Formula; Space group; Theory; Direct absorption edge (α = 10 μm⁻¹) [eV]
Be₂Bi₂RuO₇; P2₁/c, #14; ML-r2SCAN shifted to the HSE06 gap; 2.32
C₁₅H₂₄Cl₂FeN₂₄O₈; R3, #146; ML-r2SCAN+rVV10 shifted to the HSE06 gap; 5.04
C₇H₈N₄Bi; P2₁, #4; ML-r2SCAN+rVV10 shifted to the HSE06 gap; 3.99
sodium chromate(VI); Fd-3m, #227; ML-r2SCAN shifted to the HSE06 gap; 4.35
Sr6Au3P5; P42mc; ML-r2SCAN+rVV10 shifted to the HSE06 gap; 1.80
Ba7Sr7AlZn10As17; P21/c; ML-r2SCAN shifted to the HSE06 gap + spin-orbit coupling; 2.14
La15ScTe24; C2; ML-r2SCAN shifted to the HSE06 gap; 2.22
IFeBrCl₃; P1, #1; ML-r2SCAN+U+rVV10 shifted to the HSE06 gap; 2.56
K3Zn(NO3)Cl4; Pnma; ML-r2SCAN shifted to the HSE06 gap; 6.32
Ba₃BN₃; P4₂2₁2, #94; ML-r2SCAN shifted to the HSE06 gap; 2.66
disilyl telluride; P4₃2₁2, #96; ML-r2SCAN+rVV10 shifted to the HSE06 gap; 4.49
silver tetrachloroaurate; C2/c, #15; ML-r2SCAN shifted to the HSE06 gap; 2.46